Values estimated by a neural network for materials that may not exist (not simulated directly)

[ML-DFT (r2SCAN)] CaO₇Si₂Ti (C2, #5): static relative permittivity = 15.7
[ML-DFT (r2SCAN)] As₂MgSi (P-4m2, #115): static relative permittivity = 11.2
[ML-r2SCAN+U and PBEsol+U] Ag2CrV2S6 (C2/m): static relative permittivity = 17.5
[ML-hybrid DFT (HSE06)] Nd2FeAlO6 (P21/c): static relative permittivity = 23.0
[ML-hybrid DFT (HSE06)] La₃NO₅Pd (P-3m1, #164): static relative permittivity = 25.7
[ML-DFT (r2SCAN)] Bi₂Ge₃O₉ (P6₃/m, #176): static relative permittivity = 11.1
[ML-r2SCAN and r2SCAN+rVV10] LiBiTeSe (R3m): static relative permittivity = 71
[ML-DFT (r2SCAN)] Sr(C₂O₄)(OH)₂ (C2/c, #15): static relative permittivity = 5.50
[ML-DFT (r2SCAN)] BLaO₆W (P2₁, #4): static relative permittivity = 13.3
[ML-r2SCAN and HSE06] Cr₂EuKO₈ (C2/m, #12): static relative permittivity = 8.1
[ML-DFT (r2SCAN)] AlCoLa₄O₁₂V₂ (P2₁/c, #14): static relative permittivity = 31.5
[ML-r2SCAN and r2SCAN+rVV10] Ba₃PoSe₃₇Sr₁₄Te₇ (Cm, #8): static relative permittivity = 18.5